Estimates, from a fitted model

Columns: ML-estimated high-frequency dielectric constant; ML-estimated total thermal conductivity [W/(m K)]; ML-estimated band gap energy [electronvolts]
KTa4Cu2F25 = 2.05, 1.39, 4.0
Bi0.24Y0.76VS4 (#141) = 7.4, 1.56, 1.3
La2OSe2 = 6.3, 2.15, 2.4
Sm4Ga2O9 = 3.67, 3.99, 4.9
MgNd2O4 = 4.22, 3.12, 5.0
Ti2WS6 = 17.2, 6.3, 0.51
Tl0.2Cs0.8CrTe2 = 9.3, 0.75, 0.55
NdGa0.8Sc0.2O3 = 4.07, 3.00, 4.8
Li0.05Na0.95BrGeO5 = 2.92, 1.96, 4.8
AsSbTeSe2 = 31.7, 0.70, 0.60
Ti0.98Si0.02O2 = 6.1, 6.6, 3.2
Zr0.93Gd0.07O1.9 = 4.77, 3.89, 5.2
Tl2SeI6 = 8.0, 0.433, 1.2
Ge3MgNb2O9 (#221) = 4.81, 2.81, 2.9
NbTlBr4O = 5.3, 0.51, 2.0
TlAlS2 = 6.0, 1.05, 2.7
DyBiSe3 = 12.8, 0.73, 0.53
Pb0.19Sn0.81Te (#225) = 45.4, 2.20, 0.07
Ba3BiRhO6 = 5.0, 0.98, 1.5
Na3CaAlF8 = 1.81, 1.82, 10.5
Sr2Si5N8 = 4.23, 8.6, 4.3
Sr0.2Ba0.8LaGaO4 = 4.04, 2.01, 4.9
PrTaO4 = 4.56, 2.54, 4.4
Ag2ZnGeSe4 = 7.4, 0.59, 1.6